Surrogate-model predictions

formula, theory, work of separation per unit area [J m⁻²]
P4/mmm FePd(001) on R-3m Ti8C5(01-12), surrogate r2SCAN+rVV10, 4.3
monoclinic TaSe3(001) on an orthorhombic WTe2(001) substrate, surrogate r2SCAN+rVV10, 0.3